Surrogate-model predictions

Cu2O, N atom at an interstitial site in the +3 charge state, cuprite
functional: ML-predicted r2SCAN
activation energy for migration: 0.97 eV

ZrO2 (P21/c), Se_i in charge state 0, monoclinic
functional: ML-estimated HSE06
diffusion barrier: 2.06 eV

In2O3 (Ia-3), mobile interstitial N, q = +5, bixbyite
functional: ML-estimated HSE06
long-range migration barrier: 1.57 eV

tetragonal SrTiO3, N_O + V_O complex carrying total charge -1
functional: estimated r2SCAN
migration enthalpy: 2.26 eV